## interface between V2AlC and H-terminated diamond(111)
ML-r2SCAN results
interfacial energy γ: 1.29 J m⁻²

## Zn3Pt9Sr in C2/m
ML-r2SCAN results
predicted band gap E_g: 0.00 eV

## Rh2CoTe2 in P3m1, neutral vacant rhodium site, at the Rh-rich extreme
ML-r2SCAN results
formation energy E_f: 0.15 eV

## GaZnMg in Pnma
ML-r2SCAN results
bulk modulus K: 66 GPa

## BeB4N4 in P-3m1
ML-r2SCAN results
enthalpy of formation: -1.03 eV atom⁻¹

## Ti(0001)/YAlO3(100) (orthorhombic perovskite structure)
ML-r2SCAN+rVV10 with HSE06 band edges results
E_c − E_F at the interface: 2.42 eV

## β-Al1.25In0.5Ga0.25O3/β-Al0.75In0.25GaO3 heterojunction, pseudomorphic on β-Al0.75Ga1.25O3(001)
an ML model of a dielectric-dependent hybrid+SOC results
remark: this method failed a lab check
conduction band step from β-Al1.25In0.5Ga0.25O3 to β-Al0.75In0.25GaO3: 0.04 eV

## tetragonal AgInS2(110) grown on hexagonal Ba4Ta2O9(10-10)
ML-r2SCAN+rVV10 results
remark: this method failed a lab check
work of separation W_sep: 0.80 J m⁻²